Crystal; Space group; System; Method; E_mig [eV]
yttrium; Fm-3m; Y diffusion via vacancies, path: the easiest; ML-r²SCAN on a learned potential's paths; 0.52
BiCdCu2TeS3; Cm; Cu diffusion via vacancies, ion charge: 1, path: the easiest; ML-HSE06 on a learned potential's paths; 0.70
LiGe2P3; Cmc2_1; Li diffusion via vacancies, ion charge: 2, path: the easiest; ML-HSE06 on a learned potential's paths; 0.74
Ru3Mo; P-6m2; Ru diffusion via vacancies, path: the easiest; ML-r²SCAN on a learned potential's paths; 1.77
InBi3O7; I-42m; Bi diffusion via vacancies, ion charge: 2, path: the easiest; ML-HSE06 on a learned potential's paths; 1.69
NiRaF4; P-1; F diffusing interstitially, ion charge: -1, path: the easiest; ML-r²SCAN+U on a learned potential's paths; 0.20
barium iridium trioxide; R-3m; O diffusion via vacancies, path: the easiest; ML-r²SCAN on a learned potential's paths; 1.88
lanthanum dimolybdate; P-1; La diffusion via vacancies, ion charge: 3, path: the easiest; ML-r²SCAN on a learned potential's paths; 2.38
Zn7La2Ge; P-6m2; Zn diffusion via vacancies, path: the easiest; ML-r²SCAN on a learned potential's paths; 0.41
B2H24C25Br2O7; C2/c; Br migration by the vacancy mechanism, charge: 3, path: the easiest; ML-r²SCAN on a learned potential's paths; 1.07
Ga6Sr2SeO13; P-3; Sr diffusion via vacancies, ion charge: 2, path: the easiest; ML-r²SCAN on a learned potential's paths; 2.19
Mn3NiMg4O8; R-3m; Mn diffusion via vacancies, ion charge: 2, path: the easiest; ML-r²SCAN+rVV10 on a learned potential's paths; 1.22
Ti3Te; P6_3/mmc; Ti diffusing interstitially, path: the easiest; ML-r²SCAN on a learned potential's paths; 0.50
Rh4Zr11; Fm-3m; Zr diffusing interstitially, path: the easiest; ML-r²SCAN on a learned potential's paths; 0.84
scandium orthotantalate; C2/m; O diffusion via vacancies, ion charge: -2, path: the easiest; ML-HSE06 on a learned potential's paths; 0.74
UYNa5Rb2O8; I4/mmm; Rb diffusing interstitially, ion charge: 1, path: the easiest; ML-HSE06 on a learned potential's paths; 0.31
titanium(II) selenide; P-6m2; Se diffusion via vacancies, path: the easiest; ML-r²SCAN on a learned potential's paths; 2.90
nickel monoboride; Pnma; B diffusing interstitially, path: the easiest; ML-r²SCAN on a learned potential's paths; 0.82
BaMn2O(AsO4)2; C2; Ba migration by the vacancy mechanism, charge: 2, path: the easiest; ML-HSE06 on a learned potential's paths; 1.80
Ga6InScP8; P-1; Ga diffusing interstitially, ion charge: 3, path: the easiest; ML-HSE06 on a learned potential's paths; 0.84
MnMgGeO4; Imma; O diffusion via vacancies, ion charge: -2, path: the easiest; ML-r²SCAN+U on a learned potential's paths; 0.84
Ti3As; Pmmn; Ti diffusion via vacancies, path: the easiest; ML-r²SCAN on a learned potential's paths; 0.86
La2S4O11; C2/c; La diffusion via vacancies, ion charge: 3, path: the easiest; ML-HSE06 on a learned potential's paths; 1.97
Bi6AgLiTe8; Pm-3m; Te diffusing interstitially, path: the easiest; ML-r²SCAN+rVV10 on a learned potential's paths; 0.20
Zn; Fd-3m; Zn migration by the vacancy mechanism, path: the easiest; ML-r²SCAN on a learned potential's paths; 0.15
Ga2Zn5Te3S5; Pmn2_1; Zn diffusion via vacancies, ion charge: 2, path: the easiest; ML-HSE06 on a learned potential's paths; 1.01
C3H4KN3O4; C2/m; O diffusion via vacancies, ion charge: -2, path: the easiest; ML-r²SCAN on a learned potential's paths; 0.80
Y7Sn2Te2; Imm2; Sn migration by the vacancy mechanism, path: the easiest; ML-r²SCAN on a learned potential's paths; 2.22
LuTaO4; C2/c; Lu migration by the vacancy mechanism, charge: 3, path: the easiest; ML-r²SCAN on a learned potential's paths; 3.22
CaZnCu2S4; I-4; Cu diffusing interstitially, ion charge: 1, path: the easiest; ML-r²SCAN on a learned potential's paths; 0.22
AuTi4C3; P6_3/mmc; Au diffusion via vacancies, path: the easiest; ML-r²SCAN on a learned potential's paths; 1.15
Al6La3AcN10; Cm; Al diffusing interstitially, ion charge: 3, path: the easiest; ML-HSE06 on a learned potential's paths; 1.19